Calculated results with some random noise added

| compound | symmetry | case | functional | remark | result |
|---|---|---|---|---|---|
| diamond cubic Si | - | Sb_Si-Te_Si pair | approximate HSE06 | - | +2/+1 level relative to the VBM 0.25 eV |
| 4H-SiC | - | Sc-on-Si substitution as a nearest neighbour of Be occupying one Si site | approximate HSE06 | Be_Si–Sc_Si can rearrange into a lower defect | 0/-1 ionization level above the VBM 0.44 eV |
| θ-Al2O3 | - | N at a site normally held by O paired with the Al vacancy at nearest-neighbour distance | approximate HSE06 | N_O–v_Al(+2) can rearrange into a lower defect; N_O–v_Al can rearrange into a lower defect | ε(+3/+2) referenced to the valence band edge 1.49 eV |
| α-quartz SiO2 | - | C_O-Sn_Si pair | approximate HSE06 | C_O–Sn_Si(+3) may not be converged; C_O–Sn_Si(+2) may not be converged; the host may rearrange around C_O–Sn_Si(+2) | transition level above valence band (+3/+2) -0.51 eV |
| beta-Si3N4 | P63/m | aluminum in place of one silicon atom paired with magnesium on the silicon site | approximate HSE06 | - | transition level above valence band (-2/-3) 2.84 eV |
| wurtzite AlN | P63mc | N_i interstitial beside an extra, interstitial N atom | approximate HSE06 | - | transition level for +1/0 relative to the VBM 2 eV |
| monoclinic HfO2 | P21/c | S at an O site | approximate HSE06 | - | ε(+4/+2) referenced to the valence band edge 0.97 eV |
| wurtzite GaN | - | Li at a Ga site | approximate HSE06 | - | transition level above valence band (-1/-2) 1.28 eV |